Q: What does ML-r²SCAN with HSE06 band edges give for CuTe on InGaP2(001) (remark: this method failed a lab check)?
A: The n-type Schottky barrier is 0.94 eV.

Q: What does ML-r²SCAN with HSE06 band edges give for Zr2Ga on CdS(0001) (remark: this method failed a lab check)?
A: The n-type Schottky barrier is -0.37 eV.

Task: estimate the ML-r²SCAN with HSE06 band edges result for TiIr on ZnSe(001) (remark: this method failed a lab check).
Answer: n-type Schottky barrier 1.05 eV

Q: What does ML-r²SCAN with HSE06 band edges give for Si (111) with a Rh2Sb overlayer, with Ca segregated at the interface (remark: this method failed a lab check)?
A: The n-type Schottky barrier is 0.52 eV.

Task: estimate the ML-r²SCAN with HSE06 band edges result for AlGaN2 (10-10) with a Rh2Sb overlayer (remark: this method failed a lab check).
Answer: n-type Schottky barrier 2.25 eV

Task: estimate the ML-r²SCAN with HSE06 band edges result for InP (100) with a Ta5B6 overlayer (remark: this method failed a lab check).
Answer: n-type Schottky barrier 0.43 eV

Q: What does ML-r²SCAN with HSE06 band edges give for InGaAs2 (001) with a V3Sb overlayer (remark: this method failed a lab check)?
A: The n-type Schottky barrier is 0.00 eV.

Task: estimate the ML-r²SCAN with HSE06 band edges result for β-Ga2O3 (001) with a PtTe overlayer (remark: this method failed a lab check).
Answer: n-type Schottky barrier 1.17 eV

Q: What does ML-r²SCAN with HSE06 band edges give for 3C-SiC (110) with a NiSi2 overlayer (remark: this method failed a lab check)?
A: The n-type Schottky barrier is 0.46 eV.

Q: What does ML-r²SCAN with HSE06 band edges give for V2AlC on c-BN(110) (remark: this method failed a lab check)?
A: The n-type Schottky barrier is 3.11 eV.

Q: What does ML-r²SCAN with HSE06 band edges give for SiGe (110) with a VN overlayer (remark: this method failed a lab check)?
A: The n-type Schottky barrier is 0.85 eV.

Task: estimate the ML-r²SCAN with HSE06 band edges result for α-Ga2O3 (0001) with a PdSi overlayer (remark: this method failed a lab check).
Answer: n-type Schottky barrier 0.65 eV

Q: What does ML-r²SCAN with HSE06 band edges give for Ge (110) with an YCu2 overlayer (remark: this method failed a lab check)?
A: The n-type Schottky barrier is 0.48 eV.

Q: What does ML-r²SCAN with HSE06 band edges give for Si (110) with an AuPb2 overlayer, with B segregated at the interface (remark: this method failed a lab check)?
A: The n-type Schottky barrier is 0.78 eV.

Task: estimate the ML-r²SCAN with HSE06 band edges result for PtCoO2 on diamond(111) (remark: this method failed a lab check).
Answer: n-type Schottky barrier 3.80 eV

Q: What does ML-r²SCAN with HSE06 band edges give for AlGaSb2 (110) with an AuSn overlayer (remark: this method failed a lab check)?
A: The n-type Schottky barrier is 0.53 eV.